Surrogate-model predictions

| compound | method | remark | result |
|---|---|---|---|
| Fd-3m YNi2(111) on P63/mmc La(0001) | ML-r²SCAN+rVV10 | - | separation work 2.5 J/m² |
| P63/mmc Pt2B(0001) on F-43m BN(111)B | ML-r²SCAN+rVV10 | this method failed a lab check: work of separation | separation work 1.9 J/m² |
| Sr(0001) grown on TaO2(101) | ML-r²SCAN+rVV10 | - | separation work 1.5 J/m² |
| Zn(0001) coating on Mo2N(100) (anti-anatase structure) | ML-r²SCAN+rVV10 | this method has passed no lab check, and failed one on pairs that react | ideal work of separation (W_sep) 2.4 J/m² |
| Ba2NF(10-14) grown on tetragonal BaTiO3(100) | ML-r²SCAN+rVV10 | - | separation work 3.1 J/m² |
| P63/mmc Pt2Si3(0001) on P21/c BaO2H2(001) | ML-r²SCAN+rVV10 | this method failed a lab check: work of separation | separation work 1.2 J/m² |
| ScAl3(110) grown on MgAl2O4(110) | ML-r²SCAN+rVV10 | this method failed a lab check: work of separation | separation work 1.7 J/m² |
| PdGe(011) grown on SrGeTeO6(11-22) | ML-r²SCAN+rVV10 | this method failed a lab check: work of separation | separation work 1.3 J/m² |
| MoSi2(001) grown on LiGa(111) | ML-r²SCAN+rVV10 | - | separation work 1.8 J/m² |
| Fm-3m RbI(100) on P-4m2 AlGaAs2(100) [zincblende (110)] | ML-r²SCAN+rVV10 | - | separation work 0.3 J/m² |
| Pm-3m Ni3Si(110) on Pnma Ca3AsN(100) | ML-r²SCAN+rVV10 | this method failed a lab check: work of separation | separation work 2.3 J/m² |
| Hf(0001) coating on NiSi2(110) (fluorite structure) | ML-r²SCAN+rVV10 | this method has passed no lab check, and failed one on pairs that react | ideal work of separation (W_sep) 4 J/m² |
| Ru(10-10) grown on Ag(111) | ML-r²SCAN+rVV10 | - | separation work 3.1 J/m² |
| Ir(001) on WSi-ended W5Si3(110) (W5Si3 structure) | ML-r²SCAN+rVV10 | this method has passed no lab check, and failed one on pairs that react | ideal work of separation (W_sep) 5.8 J/m² |
| R-3c AlF3(10-14) on R-3c IrF3(10-14) | ML-r²SCAN+rVV10 | - | separation work 2.8 J/m² |
| Pt2B(0001) grown on CuInSe2(103) | ML-r²SCAN+rVV10 | this method failed a lab check: work of separation | separation work 2 J/m² |
| GdScO3(100) grown on cubic PbTiO3(100) | ML-r²SCAN+rVV10 | - | separation work 2.2 J/m² |
| Pnma NdGaO3(110) on R-3 NaBiO3(0001) | ML-r²SCAN+rVV10 | - | separation work 1.2 J/m² |
| P4/mmm TiAl(001) on Pbam Bi2Al4O9(100) | ML-r²SCAN+rVV10 | this method failed a lab check: work of separation | separation work 3.4 J/m² |
| TaSb2(001) grown on CdTe(110) | ML-r²SCAN+rVV10 | this method failed a lab check: work of separation | separation work 1.1 J/m² |
| LuPd(110) grown on V3B4(001) | ML-r²SCAN+rVV10 | - | separation work 3.4 J/m² |
| ScAuSn(110) grown on MgCl2(0001) | ML-r²SCAN+rVV10 | - | separation work 0.3 J/m² |
| P4/mmm MnPd(001) on Cmcm SnSe(010) | ML-r²SCAN+rVV10 | this method failed a lab check: work of separation | separation work 1.8 J/m² |
| δ-NbN(100) grown on SrMg(100) | ML-r²SCAN+rVV10 | - | separation work 1.6 J/m² |